Q: What does ML-r²SCAN give for indium in aluminum at 650 K?
A: The GB segregation free energy is -0.50 eV.

Task: estimate the ML-r²SCAN result for Zr in Au at 750 K.
Answer: GB segregation free energy -0.18 eV

Task: estimate the ML-r²SCAN result for cadmium in rhodium at 800 K.
Answer: GB segregation free energy -0.59 eV

Q: What does ML-r²SCAN give for hydrogen in copper at 750 K?
A: The GB segregation free energy is -0.20 eV.

Q: What does ML-r²SCAN give for Pt in Rh at 450 K?
A: The GB segregation free energy is -0.22 eV.

Task: estimate the ML-r²SCAN result for potassium in rhodium at 750 K.
Answer: GB segregation free energy -1.70 eV

Task: estimate the ML-r²SCAN result for antimony in tantalum at 600 K.
Answer: GB segregation free energy -0.72 eV

Q: What does ML-r²SCAN give for H in Cu at 700 K?
A: The GB segregation free energy is -0.20 eV.